Machine-learned estimates follow: all values approximate what the named method would give, and none is a calculation or measurement. Some random noise has been added.

Estimated DFT (r2SCAN) | CrB-structured NbB(010) coated with W(110), with an amount of F equivalent to 1/2 ML at the boundary (remark: not checked against measurements) | relaxed work of separation | 1.18 J/m^2
The segregation energy (best interface site versus semiconductor bulk, negative values favour pile-up) for interstitial Ru at the plane of contact between NbCr2 (relaxed from COD 1524739) and Si(100) (remark: an idealized interface), according to estimated DFT (r2SCAN), is -3.82 eV.
Checked the estimated DFT (r2SCAN) dopant segregation energy (best interface site relative to the semiconductor interior, negative if the interface is preferred) for the Pt interstitial at the junction of TaN and Si(111) (remark: an idealized interface) and got about -0.9 eV.
The estimated hybrid DFT (HSE06) prediction for the pair binding energy for neutral defects (positive = bound) of Cr on Si's site next to Pt on Si's site in zinc-blende SiGe (F-43m, an ordered alloy) is about 0.5 eV.
Q: What is the estimated hybrid DFT (HSE06) binding energy (positive if they attract) (between neutral defects) for the N-Li pair (N_Si–Li_Si) in zinc-blende SiGe (chemically ordered alloy)? A: about 1.1 eV.
Checked the estimated r2SCAN+rVV10 work of separation after relaxation for the CoAl(110)-on-TaN(11-20) (ε-TaN type) interface carrying 3.8 B atoms per square nanometre (remark: this method has passed no lab check, and failed one on pairs that react) and got about 2.45 J/m^2.
For the binding energy (positive if they attract) (between neutral defects) for In on Ge's site next to interstitial Cu in zinc-blende SiGe (F-43m, an ordered alloy), the estimated hybrid DFT (HSE06) value is 1.3 eV.
When the complex formed by beryllium replacing germanium and zinc in an interstitial position in zinc-blende Si0.5Ge0.5 (compositionally ordered alloy) is treated with estimated hybrid DFT (HSE06), the complex binding energy (neutral pair from neutral constituents, > 0 is attractive) is 2.1 eV.
